Surrogate-model predictions

* Si, K_i–Mn_i complex: surrogate DFT-HSE06 pairing energy (K_i^{•} + Mn_i^{×} + e⁻ → (K_i-Mn_i)^{×}, isolated defects minus complex) 0.39 eV
* wurtzite BeO (space group P63mc, hexagonal), Cr_i migration, q=0: surrogate DFT-r2SCAN migration barrier 1.14 eV
* HfZrO4 (space group Pc), Ga on Hf's site next to P on Hf's site, an ordered alloy: ML-estimated DFT-HSE06 pairing energy (Ga_Hf^{×} + P_Hf^{•} → (Ga_Hf-P_Hf)^{•}, isolated defects minus complex) 0.56 eV
* monoclinic ZrO2 (space group P21/c), Cl on O's site next to S on O's site: estimated DFT-HSE06 pairing energy (Cl_O^{•} + S_O^{••••••} → (Cl_O-S_O)^{•••••••}, isolated defects minus complex) -0.27 eV
* wurtzite GaN (space group P63mc), interstitial K next to interstitial Ni: ML-DFT-HSE06 (remark: shallow levels aren't counted) (2+/1+) defect level above the top of the valence band 1.36 eV
* O4SiZr (space group I41/amd, tetragonal), pair made of sodium substituting for silicon and vanadium at an interstitial site: estimated DFT-HSE06 (remark: shallow levels aren't counted) (2+/1+) defect level above the top of the valence band 1.35 eV
* HfO4Si (space group I41/amd, tetragonal), Br_O–Se_O complex: surrogate DFT-HSE06 (remark: shallow levels aren't counted) (3+/2+) defect level above the top of the valence band 1.17 eV
* baddeleyite-type HfO2, Hf_O–Zr_Hf complex: surrogate DFT-HSE06 (remark: shallow levels aren't counted) (4+/2+) defect level above the top of the valence band 3.15 eV
* fluorite-type CaF2 (space group Fm-3m, cubic), Mo_i migration, q=+3: surrogate DFT-r2SCAN migration barrier 2.52 eV
* CdTe, Hf_Cd–Co_i complex: ML-DFT-HSE06 pairing energy (Hf_Cd^{••} + Co_i^{•} → (Hf_Cd-Co_i)^{•••}, isolated defects minus complex) -0.58 eV
* hexagonal La2O3, Na_La–v_La complex: ML-DFT-HSE06 pairing energy (Na_La′′ + v_La′′′ → (Na_La-v_La)′′′′′, isolated defects minus complex) -0.64 eV
* rutile O2Sn (space group P42/mnm, tetragonal), Ca_Sn–Ge_Sn complex: surrogate DFT-HSE06 (remark: shallow levels aren't counted) (1+/0) defect level above the top of the valence band 0.51 eV
* GaP, Re_Ga–v_Ga complex: surrogate DFT-HSE06 pairing energy (Re_Ga^{×} + v_Ga′′ → (Re_Ga-v_Ga)′′, isolated defects minus complex) 0.99 eV
* zinc-blende InP (space group F-43m), Ga on P's site next to interstitial H: ML-predicted DFT-HSE06 (remark: shallow levels aren't counted) (2+/1+) defect level below the bottom of the conduction band 1.28 eV
* 4H-CSi, v_Si–Ni_i complex: ML-estimated DFT-HSE06 (remark: shallow levels aren't counted) (1+/0) defect level above the top of the valence band 0.54 eV
* C54 Si2Ti (space group Fddd, orthorhombic), silicon-vacancy-assisted migration of silicon-site potassium: surrogate DFT-r2SCAN migration barrier 1.79 eV